Q: What does ML-DFT (r2SCAN) give for Li6NBr3 (space group Ibca)?
A: The static dielectric constant ε$_0$ is 7.5.

Task: estimate the ML-r2SCAN+rVV10 result for Sb$_3$ScTe$_6$ (space group P2$_1$/m, monoclinic).
Answer: effective mass of electrons 0.53 mₑ

Q: What does ML-r2SCAN+rVV10 with HSE06 band edges give for Ag(001) on YF3(001) (β-YF3 structure)?
A: The Schottky barrier to the conduction band is 4.27 eV.

Task: estimate the ML-r2SCAN+U result for CrFe$_7$Mo$_{12}$O$_{48}$ (space group P1, triclinic).
Answer: ΔE$_f$ -1.88 eV per atom

Task: estimate the ML-r2SCAN+rVV10 with HSE06 band edges result for a film of CaHCl (001) on GeAsSe (001).
Answer: valence band offset (CaHCl relative to GeAsSe) -1.12 eV

Task: estimate the ML model of a dielectric-dependent hybrid+SOC result for a β-Al$_{0.25}$In$_{0.5}$Ga$_{1.25}$O$_3$/β-Al$_{1.25}$In$_{0.5}$Ga$_{0.25}$O$_3$ heterostructure, coherently strained to ($\bar{2}$01)-oriented β-Ga$_2$O$_3$ (remark: this method failed a lab check).
Answer: conduction band offset (β-Al$_{1.25}$In$_{0.5}$Ga$_{0.25}$O$_3$ relative to β-Al$_{0.25}$In$_{0.5}$Ga$_{1.25}$O$_3$) 0.67 eV

Task: estimate the ML-DFT (r2SCAN) result for Al alloyed with As (T = 700 K).
Answer: grain boundary segregation free energy -0.47 eV

Q: What does ML-r2SCAN+rVV10 give for La2MgTe4 (space group I-42d)?
A: The effective mass of electrons is 0.70 mₑ.

Task: estimate the ML-DFT (PBEsol) result for Bi$_3$Se$_6$Te$_2$Y$_3$ (space group Cmmm, orthorhombic).
Answer: electron-phonon resistivity at 300 K 61 μΩ·cm

Task: estimate the ML-r2SCAN+rVV10 result for MgP$_3$Si$_{12}$ (space group P$\bar{6}$m2, hexagonal).
Answer: bulk modulus B 79 GPa

Task: estimate the ML-rev-vdW-DF2 result for Ga$_4$S$_4$Sn (space group Pa$\bar{3}$, cubic).
Answer: ΔE$_f$ -0.57 eV per atom

Task: estimate the ML-DFT (r2SCAN) result for K$_2$NPd(001) surface (space group Amm2, orthorhombic).
Answer: WF 1.87 eV

Q: What does ML-DFT (r2SCAN) give for the (14-50) surface of Y3Pd4 (space group R-3)?
A: The E$_{surf}$ is 1.22 J/m^2.

Q: What does ML-DFT (r2SCAN) give for a MgZn gate on a-Al$_2$O$_3$ (remark: a learned potential made the glass; this method failed a lab check)?
A: The effective work function is 3.41 eV.

Q: What does ML-DFT (r2SCAN) give for ZrPdAuZn (space group F-43m)?
A: The ΔE$_f$ is -0.58 eV per atom.

Q: What does ML-r2SCAN+U give for K$_2$O$_{12}$U$_3$W (space group I$\bar{4}$m2, tetragonal)?
A: The bulk modulus B is 122 GPa.

Task: estimate the ML-DFT (r2SCAN) result for GeO$_6$TiY$_2$(211) surface (space group Fm$\bar{3}$m, cubic).
Answer: IP 5.00 eV

Task: estimate the ML-DFT (r2SCAN) result for Sm14MnCr23Ge28B4Mo10 (space group Pmmm).
Answer: bulk modulus B 114 GPa

Task: estimate the ML-DFT (r2SCAN) result for AuPd$_3$Sn$_4$Sr$_2$ (space group P$\bar{4}$m2, tetragonal).
Answer: ω$_p$ 4.96 eV

Q: What does ML-DFT (r2SCAN) give for Mg8InGaAg6 (space group P4/mmm)?
A: The ω$_p$ is 7.30 eV.

Task: estimate the ML-r2SCAN+rVV10 with HSE06 band edges result for WP$_2$ (010) on a BaS (100) substrate (remark: this method failed a lab check).
Answer: Schottky barrier to the conduction band 1.65 eV

Q: What does ML-r2SCAN+rVV10 give for C14H6AgN7O3 (space group Cm)?
A: The effective mass of electrons is 5.4 mₑ.

Task: estimate the ML-r2SCAN with HSE06's shift result for Hf$_{0.9}$Sr$_{0.1}$O$_{1.9}$ glass (remark: a learned potential made the glass; this method failed a lab check).
Answer: estimated E$_{Tauc}$ 5.52 eV

Q: What does ML-HSE06+SOC give for an In$_{0.6875}$Al$_{0.125}$Ga$_{0.1875}$As/In$_{0.3125}$Al$_{0.125}$Ga$_{0.5625}$As heterostructure, coherently strained to (001)-oriented InP (remark: this method failed a lab check)?
A: The conduction band offset (In$_{0.3125}$Al$_{0.125}$Ga$_{0.5625}$As relative to In$_{0.6875}$Al$_{0.125}$Ga$_{0.1875}$As) is 0.14 eV.

Task: estimate the ML-DFT (r2SCAN) result for LiLuO$_2$ (space group I$\bar{4}$, tetragonal) (remark: without LO-TO splitting).
Answer: highest optical phonon frequency at Γ 607 cm-1

Task: estimate the ML-DFT (r2SCAN) result for Al$_{0.43}$Si$_{0.36}$Mg$_{0.21}$O$_{1.575}$ glass (remark: a learned potential made the glass).
Answer: energy of formation per atom -3.01 eV per atom

Q: What does an ML model of a dielectric-dependent hybrid+SOC give for β-Al0.25Ga1.75O3/β-Al0.25In0.5Ga1.25O3 on β-Ga2O3(001) (remark: this method failed a lab check)?
A: The valence band offset (β-Al$_{0.25}$Ga$_{1.75}$O$_3$ relative to β-Al$_{0.25}$In$_{0.5}$Ga$_{1.25}$O$_3$) is -0.18 eV.

Task: estimate the ML-DFT (r2SCAN) result for B$_2$NNb$_2$(110) surface (space group Pnnm, orthorhombic).
Answer: WF 3.81 eV

Q: What does ML-r2SCAN+rVV10 give for C$_{15}$H$_{11}$ClF$_3$NO$_2$S (space group P2$_1$, monoclinic)?
A: The effective mass of electrons is 7.6 mₑ.

Task: estimate the ML-DFT (r2SCAN) result for Sr2CaCrN4 (space group Pmmn).
Answer: estimated bandgap 1.37 eV

Q: What does ML-r2SCAN+D3 give for Si$_{0.1}$Sb$_{0.14}$Se$_{0.36}$S$_{0.4}$ glass (remark: a learned potential made the glass)?
A: The estimated band gap (tail states excluded) is 1.66 eV.

Q: What does ML-DFT (r2SCAN) give for HfLiS$_4$Sc (space group Imma, orthorhombic)?
A: The modulus of elasticity in shear is 28.5 GPa.